This document contains no calculations or measurements, only machine-learned estimates of what each named method would give. Some random noise has been added.

The interface segregation energy (referenced to the dopant inside the semiconductor, negative if the best interface site attracts it) obtained with ML-estimated r2SCAN for a single Si atom replacing Ge in the interfacial region of C49-TiSi2/Ge(110) (remark: an idealized interface) is -0.2 eV.
The ML-estimated r2SCAN data give the segregation energy (best interface site versus semiconductor bulk, negative values favour pile-up) for one Au atom in an interstitial position at the interface between WGe2 and Ge(111) (remark: an idealized interface) as about -1.2 eV.
Result for one vanadium atom in an interstitial position at the interface of Si(111) with an overlayer of ZrPt3 (remark: an idealized interface), ML-estimated r2SCAN level, segregation energy (dopant energy at the best interface site minus that inside the semiconductor): -1.7 eV.
With ML-estimated r2SCAN, the segregation energy (final minus initial energy as the dopant leaves the semiconductor interior for the best interface site) for the VGe2/Si(001) heterointerface hosting interstitial Ti (remark: an idealized interface) is -1.27 eV.
In ML-estimated r2SCAN, the interface segregation energy (lowest-energy interface site minus semiconductor bulk site) associated with the B_Ge substitutional defect located at the Ge(001)/ZrSi (FeB type) boundary (remark: an idealized interface) is -0.9 eV.
According to ML-estimated r2SCAN, the segregation energy (final minus initial energy as the dopant leaves the semiconductor interior for the best interface site) for Li at an interstitial site at the interface that SiGe(001) forms with Tm (remark: an idealized interface) equals about -0.6 eV.
Within the ML-estimated r2SCAN approximation, the minimum segregation energy (interface minus semiconductor interior, at the most favourable site) for the Bi_Si substitutional defect at an interface site in the Mn5Ge3/SiGe(110) stack (remark: an idealized interface) takes the value -0.66 eV.
Q: What is the ML-estimated r2SCAN segregation energy per atom (most stable interface position minus a position inside the semiconductor) for Sb substituting for Si at the interface between Cr3Si and Si(110) (remark: an idealized interface)? A: about -1.1 eV.
The short answer is that the ML-estimated r2SCAN segregation energy for a single Bi atom replacing Ge at the interface between PdSi (MnP type) and Ge(111) (remark: an idealized interface) is -1.1 eV.
The table lists the ML-estimated r2SCAN segregation energy per atom (most stable interface position minus a position inside the semiconductor) for an interstitial W atom where TiCu meets Ge(001) (remark: an idealized interface) as about -3.8 eV.
The entry for the Al_i defect at the Si(111) face beneath a layer of Ni5Ga3 (remark: an idealized interface) records the ML-estimated r2SCAN dopant segregation energy as -2.8 eV.
At the ML-estimated r2SCAN level, the solute segregation energy (energy with the dopant at its preferred interface site less that with it in the semiconductor) for Pd on Si(110) with N substituting for Si at the interface (remark: an idealized interface) is -2.39 eV.
The best-site segregation energy that ML-estimated r2SCAN assigns to a single Cu interstitial at the plane of contact between V4As3 and Si(111) (remark: an idealized interface) is -1.1 eV.
Q: What is the ML-estimated r2SCAN bulk-to-interface transfer energy (dopant energy at the best interface site minus that in the semiconductor) for In on the Si sublattice at the RhGe/SiGe(110) interface (remark: an idealized interface)? A: about -0.99 eV.
This section concerns the Hf2Si (CuAl2 type)/SiGe(001) heterointerface hosting the Cl_i defect (remark: an idealized interface), whose solute segregation energy (energy with the dopant at its preferred interface site less that with it in the semiconductor) in ML-estimated r2SCAN is -2.9 eV.
The ML-estimated r2SCAN number for the best-site segregation energy of an extra O atom between lattice sites where V3Si (A15) meets Si(110) (remark: an idealized interface) is -0.2 eV.
The ML-estimated r2SCAN value of the interfacial segregation energy (energy at the preferred interface site, taking the semiconductor interior as zero) for substitutional Ge on the Si site at the interface between amorphous Hf0.5Zr0.5O1.45N0.36 and Si(001) (remark: an idealized interface; a learned potential made the glass) is -0.17 eV.
